# Learned estimates of DFT results for materials that may not exist

With ML-r2SCAN with spin–orbit coupling, we obtain for TiP2O7 (space group P21/c) a conduction-band spin-splitting coefficient α of 0.000 eV Å.

With ML-r2SCAN with spin–orbit coupling, we obtain for Tl4Mg3F10 (space group I4/mmm) a conduction-band spin-splitting coefficient α of 0.000 eV Å.

With ML-r2SCAN with spin–orbit coupling, we obtain for Ca6Se2ON6 (space group R-3) a conduction-band spin-splitting coefficient α of 0.000 eV Å.

Calculations on Si20H12Cl4N2 (space group P21/c) with ML-r2SCAN with spin–orbit coupling yield a conduction-band spin-splitting coefficient α of 0.000 eV Å.

With ML-r2SCAN with spin–orbit coupling, we obtain for ReO3Br (space group P2/c) a conduction-band spin-splitting coefficient α of 0.000 eV Å.

Calculations on K2N2Te (space group R-3m, rhombohedral) with ML-r2SCAN with spin–orbit coupling yield a conduction-band spin-splitting coefficient α of 0.000 eV Å.

With ML-r2SCAN with spin–orbit coupling, we obtain for Rb2LiIrCl6 (space group P-3m1, trigonal) a conduction-band spin-splitting coefficient α of 0.000 eV Å.

With ML-r2SCAN with spin–orbit coupling, we obtain for Sr2RhSbO6 (space group P21/c) a conduction-band spin-splitting coefficient α of 0.000 eV Å.